Ga6Nb5P (space group C2/m); ML-r2SCAN meta-GGA; α_s (opaque sample) 43.1 %
Se₂RuFe₆ (space group Pbam, orthorhombic); ML-r2SCAN meta-GGA; α_s (opaque sample) 43.8 %
Ba₂TaPt₂In₃ (space group Amm2, orthorhombic); ML-r2SCAN meta-GGA; α_s (opaque sample) 44.0 %
MgNbSn3 (space group C2/m); ML-r2SCAN meta-GGA; α_s (opaque sample) 40.6 %
Nb12In3Fe6Si2W (space group P41); ML-r2SCAN meta-GGA; α_s (opaque sample) 39.8 %
ZrNiC (space group P-62m); ML-r2SCAN meta-GGA; α_s (opaque sample) 50.0 %
Mg₂MnN (space group Cmcm, orthorhombic); ML-r2SCAN meta-GGA; α_s (opaque sample) 52.6 %
Sc₃Rh₄Si (space group P4/mmm, tetragonal); ML-r2SCAN meta-GGA; α_s (opaque sample) 45.8 %
TiNiPtGa (space group F4̄3m, cubic); ML-r2SCAN meta-GGA; α_s (opaque sample) 47.8 %
Tb₃HfS₆ (space group Pnnm, orthorhombic); ML-r2SCAN+rVV10; α_s (opaque sample) 74.8 %
YReSn6 (space group Amm2); ML-r2SCAN meta-GGA; α_s (opaque sample) 37.6 %
MgRuGaSi (space group P4̄, tetragonal); ML-r2SCAN meta-GGA; α_s (opaque sample) 52.1 %
BaAu₄As₃ (space group P4/mmm, tetragonal); ML-r2SCAN meta-GGA; α_s (opaque sample) 46.0 %
LaPd3Zr9 (space group C2/m); ML-r2SCAN meta-GGA; α_s (opaque sample) 37.1 %
CrNi₅ (space group P6̄2m, hexagonal); ML-r2SCAN meta-GGA; α_s (opaque sample) 31.9 %
Zn2FeSn3 (space group Cmcm); ML-r2SCAN meta-GGA; α_s (opaque sample) 32.5 %